Estimated by a model fitted to DFT

ML-r2SCAN+rVV10 predicts that RuAl(110) on top of Mg-terminated MgB2(0001) (remark: this method has passed no lab check, and failed one on pairs that react) has a W_sep of 3.2 J m-2. ML-r2SCAN+rVV10 gives the Er2O2Se(0001)/BaO(100) interface a W_sep of 0.6 J m-2. ML-r2SCAN+rVV10 predicts that the Ni3Ge(110)/SiB3(010) interface (remark: this method failed a lab check: work of separation) has a W_sep of 4.2 J m-2. ML-r2SCAN+rVV10 predicts that La(111) on top of B-terminated AlB2(0001) (remark: this method has passed no lab check, and failed one on pairs that react) has a W_sep of 3.7 J m-2. ML-r2SCAN+rVV10 predicts that the TiSi2(001) [Fddd]/MnTe(10-12) interface (remark: this method failed a lab check: work of separation) has a W_sep of 1.3 J m-2. ML-r2SCAN+rVV10 predicts that the Pd4S(100)/ferroelectric orthorhombic HfO2(210) interface (remark: this method failed a lab check: work of separation) has a W_sep of 1.6 J m-2. ML-r2SCAN+rVV10 predicts that the NdTe(100)/RbN3(001) interface (remark: this method failed a lab check: work of separation) has a W_sep of 0.6 J m-2. ML-r2SCAN+rVV10 predicts that the PdGe(101)/Sc2C(10-10) interface has a W_sep of 2.5 J m-2. ML-r2SCAN+rVV10 predicts that the RuAl2(111)/GaSb(110) interface has a W_sep of 1.4 J m-2. ML-r2SCAN+rVV10 predicts that CoAl(110) on TiO2-ended SrTiO3(001) (cubic perovskite structure) (remark: this method failed a lab check: a work of adhesion's change between two substrates) has a W_sep of 1.5 J m-2. ML-r2SCAN+rVV10 gives Pnma LaRhO3(001) on I-42d CuInS2(110) a W_sep of 1.6 J m-2. ML-r2SCAN+rVV10 predicts that the SrS2(112)/CsBr(110) interface has a W_sep of 0.8 J m-2. ML-r2SCAN+rVV10 gives the AuSn4(010)/NaLuS2(0001) interface (remark: this method failed a lab check: work of separation) a W_sep of 0.4 J m-2. ML-r2SCAN+rVV10 gives Al(001) on top of NiGe(011) (remark: this method has passed no lab check, and failed one on pairs that react) a W_sep of 2 J m-2. ML-r2SCAN+rVV10 gives Fm-3m GeTe(100) on P-421m BaS3(001) a W_sep of 0.3 J m-2. ML-r2SCAN+rVV10 predicts that Fm-3m Pt(100) on P6222 NbSi2(0001) has a W_sep of 5.1 J m-2. ML-r2SCAN+rVV10 predicts that Fm-3m SrCl2(111) on P-6m2 GaSe(0001) has a W_sep of 0.2 J m-2. ML-r2SCAN+rVV10 gives the Nb3Au(110)/VFeSb(110) interface (remark: this method failed a lab check: work of separation) a W_sep of 4 J m-2. ML-r2SCAN+rVV10 predicts that I4/m Ti5Te4(110) on P4/mbm V3B2(100) has a W_sep of 2.2 J m-2. ML-r2SCAN+rVV10 gives the ZrGe2(010)/tetragonal ZrO2(100) interface (remark: this method failed a lab check: work of separation) a W_sep of 1.5 J m-2. ML-r2SCAN+rVV10 gives the Nb(100)/Zr2Se(100) interface a W_sep of 2.7 J m-2. ML-r2SCAN+rVV10 predicts that the Nb4N5(100)/Cd(10-10) interface has a W_sep of 1.3 J m-2. ML-r2SCAN+rVV10 gives I4/mcm Ta2Ni(101) on Im-3m Li(110) a W_sep of 2.2 J m-2. ML-r2SCAN+rVV10 gives the Nb2AlC(0001)/Ru5Si3(110) interface a W_sep of 5.3 J m-2.